Approximate values: calculated results with some random noise added.

Here the unrelaxed interfacial separation energy per unit area for a Zr3Ca electrode on amorphous HfO2 (remark: a learned potential made the glass) is given by approximate r²SCAN as 2.97 J/m2.
For a system consisting of Si0.5Ge0.5 on Ge(001) with a substitutional Sn impurity (Ge or Si site) at the interface (at a coverage of 0.78 × 10¹⁴ atoms cm⁻²) (remark: the alloy is an ordered stand-in), the approximate r²SCAN ΔE_seg (bulk Ge → interface) is about 0.0 eV.
Q: What is the approximate HSE06 dopant energy at the interface relative to that in bulk In0.5Ga0.5As for N substituting for As at the In0.5Al0.5As/In0.5Ga0.5As(001) heterointerface (at a coverage of 1.44 × 10¹⁴ atoms cm⁻²)? A: -0.71 eV.
The approximate r2SCAN+rVV10 result for the work of separation per unit area of Er(0001)/GaSb(110) (remark: this method failed a lab check: work of separation) is 2.4 J/m2.
At the approximate r²SCAN level, the ΔE relative to the closest pair (lowest found, q = +2, d = 4.76 Å) for the F_O–F_O center in ordered Hf0.5Zr0.5O2 (Pc, chemically ordered alloy) is -0.19 eV.
Entry for WSTe on SnSe2 (remark: unreliable, as it has next to no gap): approximate r2SCAN+rVV10 with HSE06 band edges conduction-band edge of WSTe above that of SnSe2 = 0.88 eV.
Result for the Sb-doped a-Ti0.50(Si,Ge)0.50/Si0.5Ge0.5 contact (wide sample 4, dopant on Si site 5 in plane 1, with 4 Ti and 2 Si nearest neighbours), approximate HSE06 (Ansatz, unrelaxed, spin orbit: False) level, ΔSBH for electrons: -0.07 eV.
The approximate r²SCAN value of the three-dimensional migration energy for interstitial Mo (Mo_i) diffusion in zincblende ZnS (F-43m, q=+3, unpaired electrons: 3) is about 1.5 eV.
Approximate r²SCAN puts the Eb (isolated defects minus complex) for Ba_Hf^{×} + N_O^{••••} -> (Ba_Hf–N_O)^{••••} for Ba on Hf's site next to N on O's site in monoclinic HfO2 (P21/c) (remark: Ba_Hf–N_O(+4) may not be converged; the host may rearrange around Ba_Hf–N_O(+4); the host may rearrange around Ba_Hf(0)) at 2.3 eV.
If you need the work of separation per unit area for Cu2HgGeS4(110)/GdAlO3(100), approximate r2SCAN+rVV10 gives 1.16 J/m2.
Note on La solute in Pd at 800 K: GB segregation free energy with approximate r²SCAN is about -0.80 eV.
The approximate r²SCAN result for the shift in band alignment of GaAs with respect to germanium of substitutional Si on the Ge site at the GaAs/Ge(001) interface (at a coverage of 1.55 × 10¹⁴ atoms cm⁻²) is -0.05 eV.
Property: dopant energy at the interface relative to that in bulk Si0.75Ge0.25; system: the Si-on-Si0.75Ge0.25(001) heterojunction with S incorporated on an interfacial Ge or Si lattice site (at a coverage of 1.66 × 10¹⁴ atoms cm⁻²) (remark: the alloy is an ordered stand-in); approximate r²SCAN value: about 0.04 eV.
